amorphous Ga₂₁Sb₂₀Te₁₄Se₄₅ by ML-HSE06 (remark: a learned potential made the glass) => predicted E_g excluding tail states 1.93 eV
amorphous Ge₄₉As₁₇Te₂₉Se₅ by ML-HSE06 (remark: a learned potential made the glass) => predicted E_g excluding tail states 1.34 eV
amorphous As₂₉Te₅₇S₁₄ by ML-HSE06 (remark: a learned potential made the glass) => predicted E_g excluding tail states 1.42 eV
amorphous 48.8Al₂O₃·40SiO₂·11.2Sc₂O₃ by ML-HSE06 (remark: a learned potential made the glass) => predicted electronic gap counting tail states 5.53 eV
amorphous Se66La17Al17 oxide by ML-HSE06 (remark: a learned potential made the glass) => predicted electronic gap counting tail states 4.65 eV
amorphous Sb₈Se₉₂ by ML-r²SCAN+D3 (remark: a learned potential made the glass) => predicted E_g excluding tail states 1.42 eV
amorphous 78SiO₂·22SrO by ML-r2SCAN (remark: a learned potential made the glass) => predicted electronic gap counting tail states 4.33 eV
amorphous Ge35Si15Te50 by ML-r²SCAN+D3 (remark: a learned potential made the glass) => predicted E_g excluding tail states 1.07 eV
amorphous Si₀.₇₇Mg₀.₂₃O₁.₀₃₈N₀.₄₈₈ by ML-r2SCAN (remark: a learned potential made the glass) => predicted electronic gap counting tail states 3.50 eV
amorphous Si54Sr38La8 oxynitride with 18% N by ML-HSE06 (remark: a learned potential made the glass) => predicted electronic gap counting tail states 4.36 eV
amorphous Si69La31 oxynitride with 16% N by ML-r2SCAN (remark: a learned potential made the glass) => predicted electronic gap counting tail states 3.64 eV
amorphous Si₀.₆₅Ti₀.₃₅O₁.₁₂₈N₀.₅₈₁ by ML-HSE06 (remark: a learned potential made the glass) => predicted electronic gap counting tail states 2.98 eV
amorphous Ga₄₈Ge₃₅Sb₁₇ by ML-r²SCAN+D3 (remark: a learned potential made the glass) => predicted E_g excluding tail states 1.39 eV
amorphous Si₀.₄₈Ta₀.₄₃Sr₀.₀₉O₁.₂₉₃N₀.₅₅₄ by ML-HSE06 (remark: a learned potential made the glass) => predicted electronic gap counting tail states 3.48 eV
amorphous La39Al33Si28 oxide by ML-r2SCAN (remark: a learned potential made the glass) => predicted electronic gap counting tail states 4.36 eV
amorphous 63SiO₂·30.8Ta₂O₅·6.2La₂O₃ by ML-r2SCAN (remark: a learned potential made the glass) => predicted electronic gap counting tail states 3.93 eV
amorphous Ga₁₆Ge₁₃As₈Te₆₃ by ML-r²SCAN+D3 (remark: a learned potential made the glass) => predicted E_g excluding tail states 1.02 eV
amorphous As₃₉Sb₁₅S₄₆ by ML-r²SCAN+D3 (remark: a learned potential made the glass) => predicted E_g excluding tail states 1.73 eV
amorphous Si₀.₄₅Y₀.₃₅Ta₀.₂O₁.₂₈₃N₀.₄₂₈ by ML-r2SCAN (remark: a learned potential made the glass) => predicted electronic gap counting tail states 3.08 eV
amorphous Au94Y6 oxide by ML-r2SCAN (remark: a learned potential made the glass) => predicted electronic gap counting tail states 2.08 eV
amorphous Ga11As8Se81 by ML-r²SCAN+D3 (remark: a learned potential made the glass) => predicted E_g excluding tail states 1.39 eV
amorphous As₁₆Sb₂₈Se₅₆ by ML-r²SCAN+D3 (remark: a learned potential made the glass) => predicted E_g excluding tail states 1.48 eV
amorphous 47.8Al₂O₃·22.1La₂O₃·23SiO₂·7.1Ta₂O₅ by ML-r2SCAN (remark: a learned potential made the glass) => predicted electronic gap counting tail states 4.23 eV
amorphous Ge₀.₆₇Y₀.₂₈Mg₀.₀₅O₁.₂₅N₀.₃₇₃ by ML-r2SCAN (remark: a learned potential made the glass) => predicted electronic gap counting tail states 3.06 eV